amorphous As51Te49 was studied in ML-r²SCAN+D3 (remark: a learned potential made the glass), where its form. energy equals 0.12 eV atom⁻¹.

Within ML-r²SCAN+D3, GaGeTeSe glass (atomic ratio Ga:Ge:Te:Se = 9:36:30:25) (remark: a learned potential made the glass) is found to have a form. energy of -0.11 eV atom⁻¹.

Within ML-r²SCAN+D3, GeAsS glass (atomic ratio Ge:As:S = 22:8:70) (remark: a learned potential made the glass) is found to have a form. energy of -0.19 eV atom⁻¹.

Within ML-r²SCAN+D3, GaSiSe glass (atomic ratio Ga:Si:Se = 7:14:79) (remark: a learned potential made the glass) is found to have a form. energy of -0.22 eV atom⁻¹.

non-crystalline As14Ga18S68 was studied in ML-r²SCAN+D3 (remark: a learned potential made the glass), where its form. energy equals -0.27 eV atom⁻¹.

Within ML-r²SCAN+D3, GeSiS glass (atomic ratio Ge:Si:S = 43:17:40) (remark: a learned potential made the glass) is found to have a form. energy of -0.19 eV atom⁻¹.

Si21Y5.9Mg5.5Sc4.4O63.1 glass was studied in ML-r2SCAN meta-GGA (remark: a learned potential made the glass), where its form. energy equals -3.16 eV atom⁻¹.

amorphous As26Si12Te47Se15 was studied in ML-r²SCAN+D3 (remark: a learned potential made the glass), where its form. energy equals 0.02 eV atom⁻¹.

Within ML-r2SCAN meta-GGA, Si–La–Y–O–N glass (29.3 at.% Si, 5.3 at.% La, 3 at.% Y, 45.6 at.% O and 16.9 at.% N) (remark: a learned potential made the glass) is found to have a form. energy of -2.53 eV atom⁻¹.

GeAsSbSe glass (atomic ratio Ge:As:Sb:Se = 11:15:30:44) was studied in ML-r²SCAN+D3 (remark: a learned potential made the glass), where its form. energy equals -0.08 eV atom⁻¹.

Within ML-r²SCAN+D3, GeAsTeSe glass (atomic ratio Ge:As:Te:Se = 19:28:6:47) (remark: a learned potential made the glass) is found to have a form. energy of -0.06 eV atom⁻¹.

amorphous Ge49S41Sb10 was studied in ML-r²SCAN+D3 (remark: a learned potential made the glass), where its form. energy equals -0.10 eV atom⁻¹.

Within ML-r²SCAN+D3, SiSbSeS glass (atomic ratio Si:Sb:Se:S = 11:6:72:11) (remark: a learned potential made the glass) is found to have a form. energy of -0.11 eV atom⁻¹.

Within ML-r²SCAN+D3, AlTeS glass (atomic ratio Al:Te:S = 22:17:61) (remark: a learned potential made the glass) is found to have a form. energy of -0.50 eV atom⁻¹.

Si–Y–O–N glass (21.8 at.% Si, 15.2 at.% Y, 56.1 at.% O and 6.9 at.% N) was studied in ML-r2SCAN meta-GGA (remark: a learned potential made the glass), where its form. energy equals -3.07 eV atom⁻¹.

GeSbTeSe glass (atomic ratio Ge:Sb:Te:Se = 20:16:57:7) was studied in ML-r²SCAN+D3 (remark: a learned potential made the glass), where its form. energy equals 0.02 eV atom⁻¹.